ML estimates for materials that may not exist (not simulated directly).

Rh (Im-3m), dilute Mn solute; ML-r²SCAN; solution energy E_sol (elemental solute reference): -0.95 eV
LaAl0.25In0.75O3/PbZrO3 on Ba0.5Sr0.5Zr0.5Ti0.5O3(001); an ML model of a dielectric-dependent hybrid + SOC (remark: this method failed a lab check); valence band step from PbZrO3 to LaAl0.25In0.75O3: -0.66 eV